Surrogate-model predictions

According to ML-predicted r2SCAN+rVV10, RbDyO2 (0001) on top of MgI2 (0001) has a W_sep of 0.17 J/m². According to ML-predicted r2SCAN+rVV10, Fm-3m Co(111) on Pm-3m Po(100) has a W_sep of 1.8 J/m². At the ML-predicted r2SCAN+rVV10 level, P-31m CaSb2O6(11-20) on P21/m HfS3(001) shows a W_sep of 0.28 J/m². According to ML-predicted r2SCAN+rVV10, Nb3Sn (110) on top of TlAlF4 (001) (remark: this method failed a lab check: work of separation) has a W_sep of 1.11 J/m². According to ML-predicted r2SCAN+rVV10, Ti5Al2C3 (0001) on top of Ge4As2Te7 (0001) (remark: this method failed a lab check: work of separation) has a W_sep of 2.45 J/m². According to ML-predicted r2SCAN+rVV10, HfTe3 (001) on top of PbBrF (001) (remark: this method failed a lab check: work of separation) has a W_sep of 0.21 J/m². At the ML-predicted r2SCAN+rVV10 level, the interface between CuZn (110) and TaN-terminated TaN (11−21) (ε-TaN structure) (remark: this method has passed no lab check, and failed one on pairs that react) shows a W_sep of 2.47 J/m². At the ML-predicted r2SCAN+rVV10 level, fcc Co (111) on top of LaSb (100) shows a W_sep of 2.22 J/m². At the ML-predicted r2SCAN+rVV10 level, TiB (101) on top of TaMoN (001) shows a W_sep of 2.99 J/m². According to ML-predicted r2SCAN+rVV10, Ti (10-10) on top of SrTl (110) has a W_sep of 2.1 J/m². According to ML-predicted r2SCAN+rVV10, TbZn (110) on top of In (110) has a W_sep of 1.77 J/m². At the ML-predicted r2SCAN+rVV10 level, AlB2 (10-11) on top of LaSn3 (110) shows a W_sep of 1.45 J/m². According to ML-predicted r2SCAN+rVV10, Pm-3m PrMg(110) on F-43m SiC(110) (remark: this method failed a lab check: work of separation) has a W_sep of 3.1 J/m². According to ML-predicted r2SCAN+rVV10, Cu3Al (100) on top of fcc Co (111) has a W_sep of 4.12 J/m². According to ML-predicted r2SCAN+rVV10, Ar (111) on top of Bi2O2S (110) has a W_sep of 0.16 J/m². According to ML-predicted r2SCAN+rVV10, the interface between Pt3Sn (111) and LiYF4 (112) (scheelite structure) (remark: this method failed a lab check: a work of adhesion's change between two substrates) has a W_sep of 0.45 J/m².